Estimated by a model fitted to DFT

With surrogate r2SCAN+rVV10, we obtain for the cubic K₂S(111)/orthorhombic TlI(111) interface an ideal work of separation (W_sep) of 0.3 J/m2.
Calculations on the tetragonal TiAl₃(112)/cubic TiN(100) interface with surrogate r2SCAN+rVV10 yield an ideal work of separation (W_sep) of 1.6 J/m2.